These calculated values have been blurred a little, so none is exact

[approximate HSE06] hexagonal La2O3, N atom occupying an O site beside Hf replacing a La atom: binding energy (positive if they attract) (Hf_La(+1) + N_O(-1) → Hf_La–N_O(0)) = 0.64 eV
[approximate HSE06] monoclinic HfO2 (P21/c), nearest-neighbor pair of a Sc atom occupying a Hf site and Ba substituting for Hf: binding energy of the complex formed via Ba_Hf(-2) + Sc_Hf(-1) → Ba_Hf–Sc_Hf(-3) = 0.3 eV
[approximate HSE06] θ-Al2O3, vacant oxygen site next to a V_O vacancy: E_B (neutral) = -0.47 eV
[approximate HSE06] beta-Ga2O3 (C2/m), N on O's site next to Zn on Ga's site: binding energy (positive if they attract) (between neutral defects) = 1.59 eV
[approximate HSE06] HfZrO4 (Pc), Al_Hf-Ga_Hf pair, an ordered alloy: binding energy (positive if they attract) (Al_Hf(-1) + Ga_Hf(-1) → Al_Hf–Ga_Hf(-2)) = 0.17 eV
[approximate HSE06] α-quartz SiO2, S_O-Sn_Si complex: binding energy for S_O(+1) + Sn_Si(0) → S_O–Sn_Si(+1) = 1.02 eV
[approximate HSE06] wurtzite GaN, Fe_Ga-V_Ga complex: binding energy of the pair in charge state -2 = 0.36 eV
[approximate HSE06] bixbyite In2O3 (Ia-3), hafnium atom occupying an indium site paired with a hydrogen interstitial: reaction energy gain for Hf_In(+1) + H_i(+1) → Hf_In–H_i(+2) = 0.17 eV